These calculated values have been blurred a little, so none is exact

| formula | space group | system | theory | remark | result |
|---|---|---|---|---|---|
| alpha-quartz GeO2 | P3121 | vacant Ge site in the first coordination shell of H at an interstitial site | approximate HSE06 | v_Ge–H_i can rearrange into a lower defect; v_Ge can rearrange into a lower defect | binding energy of the neutral pair 3.91 eV |
| m-HfO2 | - | nearest-neighbor pair of a vacancy on the hafnium site and tin in place of one hafnium atom | approximate HSE06 | the host may rearrange around Sn_Hf–v_Hf(-1); Sn_Hf–v_Hf can rearrange into a lower defect; the host may rearrange around v_Hf(-1) | binding energy (positive if they attract) (Sn_Hf(0) + v_Hf(-1) → Sn_Hf–v_Hf(-1)) -0.55 eV |
| silicon | - | Ga on Si's site next to a vacancy of Si | approximate HSE06 | - | binding energy of the complex formed via Ga_Si(-1) + v_Si(+2) → Ga_Si–v_Si(+1) 1.31 eV |
| α-Al2O3 | R-3c | nearest-neighbor pair of Ca substituting for Al and C at an Al site | approximate HSE06 | - | binding energy of the complex formed via C_Al(+2) + Ca_Al(+1) → C_Al–Ca_Al(+3) 1.03 eV |
| wurtzite GaN | - | complex of Cd replacing a Ga atom and Li substituting for Ga | approximate HSE06 | the host may rearrange around Cd_Ga–Li_Ga(+1) | energy released by the reaction Cd_Ga(0) + Li_Ga(+1) → Cd_Ga–Li_Ga(+1) 1.16 eV |
| C | Fd-3m | P_C-Si_C complex | approximate HSE06 | - | pair binding energy (P_C(0) + Si_C(0) + e⁻ → P_C–Si_C(-1)) -0.8 eV |
| 2H-MoS2 | P63/mmc | vacancy on the S sublattice and a single N atom replacing S on neighbouring sites | approximate HSE06 | - | energy released by the reaction N_S(-1) + v_S(0) → N_S–v_S(-1) 0.5 eV |
| wurtzite AlN | - | single Ga atom replacing Al with a single Be atom replacing Al as its nearest neighbour | approximate HSE06 | - | energy lowering upon pairing, Be_Al(0) + Ga_Al(0) → Be_Al–Ga_Al(0) -0.03 eV |
| diamond-cubic Ge | Fd-3m | 1NN complex of N occupying one Ge site with interstitial H | approximate HSE06 | - | pair binding energy at total charge 0 2.55 eV |
| wurtzite BeO | - | F substituting for O next to Li in place of one Be atom | approximate HSE06 | - | pair binding energy at total charge 0 1.39 eV |
| CaF2 | Fm-3m | V_F defect next to O occupying one F site | approximate HSE06 | - | binding energy of the complex formed via O_F(-1) + v_F(+1) → O_F–v_F(0) 0.82 eV |
| β-Si3N4 | - | complex of an Al_Si substitution and a B_Si substitution | approximate HSE06 | - | binding energy when E_F lies at the conduction band's bottom -0.45 eV |
| baddeleyite (ZrO2) | - | Hf on Zr's site next to Hf on Zr's site | approximate HSE06 | - | E_B (neutral) -0.12 eV |
| 4H-SiC | - | complex of Ga in place of one Si atom and a H interstitial | approximate HSE06 | - | fixed-charge binding energy for Ga_Si(-1) + H_i(+1) → Ga_Si–H_i(0) 0.98 eV |
| hexagonal La2O3 | P-3m1 | Si atom occupying a La site next to an O atom at an interstitial site | approximate HSE06 | - | binding energy (Fermi level at mid-gap) 1.34 eV |
| zircon-type ZrSiO4 | - | V_Zr vacancy next to a H_i interstitial | approximate HSE06 | v_Zr(-4) may not be converged | reaction energy gain for v_Zr(-4) + H_i(+1) → v_Zr–H_i(-3) 3.22 eV |